These calculated values have been blurred a little, so none is exact

We ran approximate HSE06 on C on O's site next to Nb on Hf's site in monoclinic HfO2 and found that its complex binding energy, C_O(+1) + Nb_Hf(+1) → C_O–Nb_Hf(+2) is 0.82 eV.